K2SeO (space group P-62m) / ML-r2SCAN+rVV10 and r2SCAN / electron polaron binding 87 meV
Ag7Ca7F8LuO8 (space group Imm2, orthorhombic) / ML-DFT (r2SCAN) / electron polaron binding 117 meV
F12Ga2SbTlZr (space group P-1, triclinic) / ML-DFT (r2SCAN) / electron polaron binding 285 meV
C14H9F5N2O2 (space group P21, monoclinic) / ML-r2SCAN+rVV10 and r2SCAN / electron polaron binding 176 meV
KP4N7 (space group Pnma) / ML-DFT (r2SCAN) / electron polaron binding 173 meV
B2ErO6Sc (space group R-3, rhombohedral) / ML-DFT (r2SCAN) / electron polaron binding 319 meV
Ga2MgS2Se2 (space group R-3m, rhombohedral) / ML-r2SCAN+rVV10 and r2SCAN / electron polaron binding 21 meV
B2O6SrTi (space group R-3c, rhombohedral) / ML-DFT (r2SCAN) / electron polaron binding 365 meV
BiPO4 (space group P3121) / ML-DFT (r2SCAN) / electron polaron binding 245 meV
Bi2CaO4 (space group Pnma, orthorhombic) / ML-DFT (r2SCAN) / electron polaron binding 116 meV
Al4BeS7 (space group C2/m, monoclinic) / ML-DFT (r2SCAN) / electron polaron binding 62 meV
AgAlCuScSe4 (space group Aea2, orthorhombic) / ML-DFT (r2SCAN) / electron polaron binding 40 meV
NbO4PdS4Zn2 (space group Cm, monoclinic) / ML-DFT (r2SCAN) / electron polaron binding 67 meV
As8In7Tl (space group Pbam, orthorhombic) / ML-r2SCAN+rVV10 and r2SCAN / electron polaron binding 1 meV
H6K2O6Pt (space group P-3, trigonal) / ML-r2SCAN+rVV10 and r2SCAN / electron polaron binding 196 meV
B4BaF2O6 (space group P-1, triclinic) / ML-DFT (r2SCAN) / electron polaron binding 198 meV
calcium pyrovanadate (space group Cmc21, orthorhombic) / ML-DFT (r2SCAN) / electron polaron binding 330 meV
Ga2O5Si (space group Pnma, orthorhombic) / ML-DFT (r2SCAN) / electron polaron binding 125 meV
Fe4In2O9 (space group P-3c1) / ML-DFT (r2SCAN) / electron polaron binding 187 meV
SrAl2Te2Se2 (space group Cccm) / ML-r2SCAN+rVV10 and r2SCAN / electron polaron binding 31 meV
NbAsO5 (space group C2/c) / ML-DFT (r2SCAN) / electron polaron binding 208 meV
HNOPb (space group C2, monoclinic) / ML-DFT (r2SCAN) / electron polaron binding 69 meV
Al3AsS3Si2Te6 (space group P-1, triclinic) / ML-r2SCAN+rVV10 and r2SCAN / electron polaron binding 22 meV
Ge4Se3S (space group Pmna) / ML-DFT (r2SCAN) / electron polaron binding 12 meV